| crystal | functional | remark | n-type Schottky barrier [eV] |
|---|---|---|---|
| ZrTe$_{2}$–1L SnS interface | ML-r2SCAN+rVV10 with HSE06 band edges | this method failed a lab check | 1.76 |
| Mg(0001)–1L HfS$_{2}$ interface | ML-r2SCAN+rVV10 with HSE06 band edges | this method failed a lab check | 0.26 |
| monolayer WSe2 on VSe2 | ML-r2SCAN+rVV10 with HSE06 band edges | this method failed a lab check | 1.56 |
| RhTe$_{2}$–1L HfS$_{2}$ interface | ML-r2SCAN+rVV10 with HSE06 band edges | this method failed a lab check | 0.33 |
| Zn(10$\bar{1}$0)–1L TiS$_{3}$ interface | ML-r2SCAN+rVV10 with HSE06 band edges | this method failed a lab check | 0.21 |
| Ca$_{2}$N–1L GaTe interface | ML-r2SCAN+rVV10 with HSE06 band edges | this method failed a lab check | 0.48 |
| Ag(111)–1L antimonene interface | ML-r2SCAN+rVV10 with HSE06 band edges | this method failed a lab check | 0.59 |
| RhTe$_{2}$–1L ZrSe$_{3}$ interface | ML-r2SCAN+rVV10 with HSE06 band edges | this method failed a lab check | 0.54 |
| monolayer BiOCl on NiSi2(111) | ML-r2SCAN+rVV10 with HSE06 band edges | this method failed a lab check | -0.09 |
| NiSi$_{2}$(111)–1L α-In$_{2}$Se$_{3}$ (tetrahedral In down) interface | ML-r2SCAN+rVV10 with HSE06 band edges | this method failed a lab check | 0.51 |
| As(0001)–1L h-BN interface | ML-r2SCAN+rVV10 with HSE06 band edges | this method failed a lab check | 3.28 |
| ZrTe$_{2}$–1L GaTe interface | ML-r2SCAN+rVV10 with HSE06 band edges | this method failed a lab check | 1.38 |
| Mo(100)–1L WSe$_{2}$ interface | ML-r2SCAN+rVV10 with HSE06 band edges | this method failed a lab check | 0.67 |
| RuO$_{2}$(110)–1L α-In$_{2}$Se$_{3}$ (octahedral In down) interface | ML-r2SCAN+rVV10 with HSE06 band edges | this method failed a lab check | 0.10 |
| In(001)–1L ZrNCl interface | ML-r2SCAN+rVV10 with HSE06 band edges | this method failed a lab check | 0.18 |
| Sb(01$\bar{1}$2)–1L h-BN interface | ML-r2SCAN+rVV10 with HSE06 band edges | this method failed a lab check | 3.00 |
| monolayer WSSe (S side down) on Pd(110) | ML-r2SCAN+rVV10 with HSE06 band edges | this method failed a lab check | 0.89 |
| monolayer antimonene on TaC(100) | ML-r2SCAN+rVV10 with HSE06 band edges | this method failed a lab check | 0.45 |
| ZrSiTe–1L WS$_{2}$ interface | ML-r2SCAN+rVV10 with HSE06 band edges | this method failed a lab check | 1.14 |
| NiSi$_{2}$(111)–1L antimonene interface | ML-r2SCAN+rVV10 with HSE06 band edges | this method failed a lab check | 0.89 |
| VS$_{2}$–1L SnS$_{2}$ interface | ML-r2SCAN+rVV10 with HSE06 band edges | this method failed a lab check | 0.61 |
| PdTe$_{2}$–1L PbI$_{2}$ interface | ML-r2SCAN+rVV10 with HSE06 band edges | this method failed a lab check | 0.51 |
| Ni(111)–1L PtS$_{2}$ interface | ML-r2SCAN+rVV10 with HSE06 band edges | this method failed a lab check | 1.24 |
| Zn(0001)–1L antimonene interface | ML-r2SCAN+rVV10 with HSE06 band edges | this method failed a lab check | 0.71 |
| Au(100)–1L PtS$_{2}$ interface | ML-r2SCAN+rVV10 with HSE06 band edges | this method failed a lab check | 0.91 |
| monolayer ZrSe3 on Sn(100) | ML-r2SCAN+rVV10 with HSE06 band edges | this method failed a lab check | 0.41 |
| Co(10$\bar{1}$0)–1L α-In$_{2}$Se$_{3}$ (octahedral In down) interface | ML-r2SCAN+rVV10 with HSE06 band edges | this method failed a lab check | -0.16 |
| HfN(100)–1L Bi$_{2}$Se$_{3}$ interface | ML-r2SCAN+rVV10 with HSE06 band edges | this method failed a lab check | -0.88 |
| Ir(110)–1L MoSi$_{2}$N$_{4}$ interface | ML-r2SCAN+rVV10 with HSE06 band edges | this method failed a lab check | 0.28 |
| Ni(100)–1L arsenene interface | ML-r2SCAN+rVV10 with HSE06 band edges | this method failed a lab check | 0.92 |
| monolayer InSe on NiSi2(110) | ML-r2SCAN+rVV10 with HSE06 band edges | this method failed a lab check | 0.52 |
| monolayer PdS2 on Ca2N | ML-r2SCAN+rVV10 with HSE06 band edges | this method failed a lab check | 0.69 |